Surrogate-model predictions for known or invented materials:

| compound | space group | functional | ρ(300 K) [μΩ cm] |
|---|---|---|---|
| Sr2PdAuSi2 | P-6m2 | ML-DFT (r2SCAN) | 20.5 |
| K6Te18Pt3Rh10 | Pmmn | ML-DFT (r2SCAN) | 137 |
| ScPt2Ge | Fm-3m | ML-DFT-PBEsol | 78 |
| InAlSi | Pnma | ML-DFT (r2SCAN) | 19.4 |